Output of a DFT surrogate for materials that may not exist (not first-principles results)

Calculations on Ca3MgPt8 (space group R3m) with ML-r2SCAN yield an estimated E_gap of 0.0 eV.
With ML-r2SCAN with HSE06's shift, we obtain for glassy 49.5MgO-45.3BaO-5.3Y2O3 (mol%) (remark: a learned potential made the glass; this method failed a lab check) an estimated Tauc gap of 4.2 eV.
Calculations on PtAg4Au3 (space group C2/m) with ML-r2SCAN yield an unscreened plasma frequency of 6.9 eV.
With ML-r2SCAN, from the Fermi surface, we obtain for half-Heusler magnesium silver antimonide a mean free-carrier plasma frequency ωpl of 2.5 eV.
With ML-HSE06, we obtain for C28H22Br4O4 (space group P-1) an estimated E_gap of 3.2 eV.
Calculations on migration of the sodium interstitial in Cs2NaGaP2 (space group Ibam) (path: the easiest) with ML-HSE06 on a learned potential's paths yield an Em of 0.3 eV.
Calculations on Sr2CuSi3 (space group Fmmm) with ML-r2SCAN yield an E_form of -0.5 eV/atom.
Calculations on a (103)-oriented surface of Ta8Ir (space group I4/mmm) with ML-r2SCAN yield an electron work function of 4.2 eV.
With ML-HSE06 + SOC, we obtain for the Al0.6875Ga0.3125As0.5625P0.4375–In0.125Ga0.875As heterointerface, strained to GaAs (110) (remark: this method failed a lab check) a valence-band edge of Al0.6875Ga0.3125As0.5625P0.4375 above that of In0.125Ga0.875As of -0.6 eV.
Calculations on ZrVSi in contact with zinc sulfide (001) with ML-r2SCAN with HSE06 band edges (remark: this method failed a lab check) yield a Schottky barrier to the conduction band of 1.0 eV.
Calculations on the In0.0625Al0.4375Ga0.5N–Al0.5Ga0.5N heterointerface, strained to AlN (0001) with ML-HSE06 + SOC (remark: this method failed a lab check) yield a conduction-band edge of Al0.5Ga0.5N above that of In0.0625Al0.4375Ga0.5N of 0.3 eV.
Calculations on a (0001)-oriented surface of LiSr3Ni2 (space group P-3m1) with ML-r2SCAN yield a surface energy γ of 0.3 J m⁻².
Calculations on PbMoO5 (space group C2/c) with ML-r2SCAN+U+rVV10 yield a hole effective mass mh* of 2.6 m_e.
Calculations on LiAc2NbO6 (space group P2_1/c) with ML-r2SCAN yield an estimated E_gap of 4.0 eV.
Calculations on cobalt aluminide (110) on a sinoite-structured disilicon dinitride oxide (010) substrate with ML-r2SCAN+rVV10 (remark: this method failed a lab check) yield a work of separation of 2.2 J m⁻².
Calculations on amorphous Si71Al29 oxynitride with 50% N with ML-r2SCAN (remark: a learned potential made the glass) yield a static relative permittivity εr of 7.4.
With ML-r2SCAN, we obtain for a pair of Sn_Ca and Ca_Sn antisite defects in calcium metastannate (space group Pnma) (charge: 0) a formation energy of a pair of neighbouring anti-site defects of 3.0 eV.
With ML-r2SCAN, we obtain for a-SiO2/a-HfO2 (oxide layer: 75% Ca + 25% Ce) (remark: a learned potential made the glass; this method failed a lab check; the HfO2 is largely crystalline) a threshold voltage shift ΔVth of -0.75 V.
With ML-RPBE, we obtain for the (0001) surface of CrBr (space group R-3m) an E_ads(H) from RPBE of 0.5 eV.
Calculations on the β-In0.5Ga1.5O3–β-Al0.25Ga1.75O3 heterointerface, strained to β-Ga2O3 (010) with an ML model of a dielectric-dependent hybrid + SOC (remark: this method failed a lab check) yield a conduction-band edge of β-Al0.25Ga1.75O3 above that of β-In0.5Ga1.5O3 of 0.7 eV.
With ML-r2SCAN, we obtain for LiErNH (space group P4/nmm) a hole effective mass mh* of 0.5 m_e.
Calculations on the (100) surface of Sc3PS3 (space group I4132) with ML-r2SCAN yield an IP of 5.2 eV.
With ML-r2SCAN, we obtain for Cs3LiHfO4 (space group P2_1/c) (temperature: 300) a lattice contribution to the thermal conductivity at room temperature (directional average, single isotope per element, r2SCAN + BTE) of 0.6 W m⁻¹ K⁻¹.
Calculations on GaAs/GaAs0.9375Sb0.0625 on Sn(110) with ML-HSE06 + SOC (remark: this method failed a lab check) yield a conduction-band edge of GaAs0.9375Sb0.0625 above that of GaAs of 0.0 eV.